Estimated by a model fitted to DFT

Task: estimate the ML-r2SCAN+rVV10 result for a film of hexagonal TaSi₂ (0001) on hexagonal Tm (0001).
Answer: work of separation 3.6 J/m²

Q: What does ML-r2SCAN+rVV10 give for a film of cubic ZnS (100) on trigonal SrMg₂As₂ (0001)?
A: The work of separation is 1.1 J/m².

Q: What does ML-r2SCAN+rVV10 give for I41md NbP(001) on P-4m2 InGaAs2(100) [zincblende (110)] (remark: this method failed a lab check: work of separation)?
A: The work of separation is 2.8 J/m².

Q: What does ML-r2SCAN+rVV10 give for a film of CsCl-type TbZn (110) on tetragonal CuAl₂ (110)?
A: The work of separation is 2.3 J/m².